| compound | theory | remark | W_sep [J m⁻²] |
|---|---|---|---|
| two-layer Ga2Te2Se | ML-r2SCAN+rVV10 | this method failed a lab check | 0.253 |